ML estimates for materials that may not exist (not calculations)

hexagonal Ti (10-11) on top of orthorhombic Zn2SnO4 (001) [spinel (100)] by ML-r2SCAN+rVV10 with HSE06 band edges (remark: this method failed a lab check) -> hole injection barrier 3.0 eV